# Neural-network predictions for real and hypothetical materials (not calculations)

1. Al2Zr3N14(001) surface (space group Cm): ML-r2SCAN+rVV10 surface energy 0.39 J/m2
2. GdLiH2O(112) surface (space group Pnma): ML-r2SCAN+D4 surface energy 0.86 J/m2